Estimated by a model fitted to DFT

dihafnium sulfide (0001) on nickel phosphorus trisulfide (001) was studied in ML-predicted r2SCAN+rVV10 (remark: this method failed a lab check: work of separation), where its work of separation equals 4.05 J m-2.

Within ML-predicted r2SCAN+rVV10, a film of silver (111) on lanthanum indate (001) (remark: this method failed a lab check: a work of adhesion's change between two substrates) is found to have a work of separation of 0.97 J m-2.

Within ML-predicted r2SCAN+rVV10, MgCu2 (100) on Zr3GeO8 (001) (remark: this method failed a lab check: work of separation) is found to have a work of separation of 1.68 J m-2.

cubic hafnium oxide (110) on lead selenide (110) was studied in ML-predicted r2SCAN+rVV10, where its work of separation equals 0.77 J m-2.